Neural-network predictions for known or invented materials (not simulated directly):

| compound | space group | case | functional | remark | result |
|---|---|---|---|---|---|
| ScB12/β-Ga2O3(010) Schottky junction | - | - | ML-r2SCAN with HSE06 band edges | this method failed a lab check | Ec − EF at the interface 0.20 eV |
| YAmV2O8 | I-4m2 | - | ML-DFT (r2SCAN) | - | bulk modulus K 135 GPa |
| orthorhombic ScAlN2(010) [wurtzite (10-10)] on cubic TiN(100) | - | - | ML-r2SCAN+rVV10 | this method failed a lab check | interfacial work of separation 1.60 J m-2 |
| Sr2SnS4 | Ama2 | Pr on Sn's site | ML-hybrid DFT (HSE06) | further charges may be stable; 4f levels left out | acceptor ionization energy (0/-1) 1.01 eV |
| Zn3MoO6 | F-43m | (100) surface, from the bulk band edges | ML-DFT (r2SCAN) | - | ionization potential 6.81 eV |
| Sc4WC2N3 | P63/mmc | - | ML-DFT (r2SCAN) | - | modulus of rigidity 168 GPa |
| La6MgCu | I4/mmm | - | ML-DFT (r2SCAN) | - | estimated bandgap energy 0.00 eV |
| Mg2Nb2ZnSnB6 | P3m1 | - | ML-DFT (r2SCAN) | - | estimated bandgap energy 0.00 eV |
| CuBe2CoO4 | R-3m | neutral oxygen vacancy defect, at the O-rich extreme | ML-r2SCAN+U+rVV10 | - | formation energy E_f 5.50 eV |
| Na on AlP(110) | - | - | ML-DFT (r2SCAN) | - | interfacial energy γ 0.01 J m-2 |
| rhombohedral Ba3Nb2O8(0001)/orthorhombic MoO3(100) | - | - | ML-r2SCAN+rVV10 with HSE06 band edges | - | VBM of Ba3Nb2O8 relative to MoO3 2.30 eV |
| Ti5Sn5O14 | P1 | - | ML-DFT (PBEsol) | - | formation energy from the elements -2.32 eV per atom |
| OsIn deposited on Al2O3 | - | - | ML-DFT (r2SCAN) | a learned potential made the glass | W_sep (unrelaxed) 0.48 J m-2 |
| MgSe/InxAl1−xAs (x = 0.375), pseudomorphic on GaSb(001) | - | - | ML-HSE06 + SOC | this method failed a lab check | VBM of MgSe relative to In0.375Al0.625As -1.62 eV |
| InP/In0.25Al0.75As0.625Sb0.375, pseudomorphic on InP(001) | - | - | ML-HSE06 + SOC | this method failed a lab check | CBM of In0.25Al0.75As0.625Sb0.375 relative to InP 0.69 eV |
| Fe4Co5Pt4 | I4/m | - | ML-hybrid DFT (HSE06) | - | estimated bandgap energy 0.00 eV |